These calculated values have been blurred a little, so none is exact

{"compound": "zinc-blende gallium(III) antimonide", "space_group": "F-43m, cubic", "system": "migration of the Zr interstitial, charge state +1, unpaired electrons: 3", "method": "approximate r2SCAN meta-GGA", "remark": "If the spin changes on the way, to 1 unpaired electrons, the barrier in r2SCAN could be as low as 1.47 eV", "energy barrier for three-dimensional migration [eV]": 2.24}
{"compound": "wurtzite beryllium monoxide", "space_group": "P63mc, hexagonal", "system": "diffusion of Be-site Li via Be vacancies, charge state -3", "method": "approximate r2SCAN meta-GGA", "remark": "The guest and the vacancy have formal charges of one sign, so they may repel, and be kept together only by the definition", "migration energy barrier Em parallel to the (0 0 1) plane [eV]": 1.24}
{"compound": "fcc copper", "space_group": "Fm-3m, cubic", "system": "diffusion of Cu-site Ta via Cu vacancies", "method": "approximate r2SCAN meta-GGA", "energy barrier for three-dimensional migration [eV]": 0.46}
{"compound": "zinc-blende ZnS", "space_group": "F-43m, cubic", "system": "diffusion of Zn-site Be via Zn vacancies, charge state -2", "method": "approximate r2SCAN meta-GGA", "energy barrier for three-dimensional migration [eV]": 2.14}
{"compound": "rutile germanium oxide", "space_group": "P42/mnm, tetragonal", "system": "diffusion of Ge-site Sn via Ge vacancies, charge state -4", "method": "approximate r2SCAN meta-GGA", "E_mig along [0 0 1] [eV]": 3.09}
{"compound": "bixbyite yttrium(III) oxide", "space_group": "Ia-3, cubic", "system": "migration of the W interstitial, charge state +6", "method": "approximate r2SCAN meta-GGA", "remark": "In r2SCAN a form with the displaced host atom further from the guest, or the host further rearranged, lies up to 0.9 eV below the lowest compact form", "energy barrier for three-dimensional migration [eV]": 1.55}
{"compound": "WS2", "space_group": "P63/mmc", "system": "Ar migration by the interstitial mechanism, bulk 2H, charge 0", "method": "approximate HSE06 hybrid DFT", "remark": "r2SCAN's barrier changed by -0.38 eV from the smaller supercell to the larger, so it may not be converged in the cell's size", "migration energy barrier Em parallel to the (0 0 1) plane [eV]": 1.16}
{"compound": "GaN", "space_group": "P63mc", "system": "Ti migration by the vacancy mechanism, wurtzite, on Ga's site, paired with a vacancy of Ga, charge -2", "method": "approximate HSE06 hybrid DFT", "migration energy barrier Em parallel to the (0 0 1) plane [eV]": 2.41}
{"compound": "tetragonal tin(II) oxide", "space_group": "P4/nmm, tetragonal", "system": "migration of the C interstitial, charge state -2", "method": "approximate r2SCAN meta-GGA", "remark": "In r2SCAN a form with the displaced host atom further from the guest, or the host further rearranged, lies up to 0.8 eV below the lowest compact form", "migration energy barrier Em parallel to the (0 0 1) plane [eV]": 1.51}
{"compound": "zinc-blende ZnTe", "space_group": "F-43m, cubic", "system": "diffusion of Te-site Se via Te vacancies, charge state 0", "method": "approximate r2SCAN meta-GGA", "energy barrier for three-dimensional migration [eV]": 2.28}
{"compound": "BAs", "space_group": "F-43m", "system": "Ge migration by the interstitial mechanism, zinc-blende, charge 0", "method": "approximate r2SCAN meta-GGA", "energy barrier for three-dimensional migration [eV]": 1.89}
{"compound": "fluorite-type calcium difluoride", "space_group": "Fm-3m, cubic", "system": "migration of the Pd interstitial, charge state 0", "method": "approximate r2SCAN meta-GGA", "energy barrier for three-dimensional migration [eV]": 0.56}
{"compound": "ordered zinc-blende In0.5Ga0.5As", "space_group": "P-4m2, tetragonal", "system": "migration of the Mo interstitial, charge state +2, unpaired electrons: 2", "method": "approximate r2SCAN meta-GGA", "remark": "The search reached its limit of time before it had tried every likely hop, so a lower path is likelier than usual; If the spin changes on the way, to 4 unpaired electrons, the barrier in r2SCAN could be as low as 0.62 eV; If the spin changes on the way, to 4 unpaired electrons, the barrier in HSE06 could be as low as 0.62 eV", "migration energy barrier Em parallel to the (0 0 1) plane [eV]": 0.95}
{"compound": "θ-aluminium oxide", "space_group": "C2/m, monoclinic", "system": "migration of the H interstitial, charge state +1", "method": "approximate r2SCAN meta-GGA", "E_mig along [0 1 0] [eV]": 0.5}